Surrogate-model predictions (not first-principles results)

crystal  space group  theory  energy of formation [eV/atom]
AgBMg2Te4  Pmn2_1, No. 31  ML-r²SCAN  -0.5
AlBaBi3In  P-3m1, No. 164  ML-r²SCAN+rVV10  -0.4
RbKZnCa  Amm2  ML-r²SCAN  0.0
Br4K2NpO2  C2/m, No. 12  ML-r²SCAN+rVV10  -2.1
ClO3SnV  P-62m, No. 189  ML-r²SCAN+rVV10  -2.0
InMnPd  P6_3/mmc, No. 194  ML-r²SCAN  -0.4
CuGdIn5Zr6  Imma, No. 74  ML-r²SCAN  -0.4
Ca3Ga2Si  Pnma, No. 62  ML-r²SCAN  -0.5
CdCrIO6  P2_1, No. 4  ML-r²SCAN  -1.2
Br2PdSe6  P-1, No. 2  ML-r²SCAN+rVV10  -0.2
B2MnSc2V  Cm, No. 8  ML-r²SCAN  -0.5
Ni3ScZr2  P4/mmm, No. 123  ML-r²SCAN  -0.4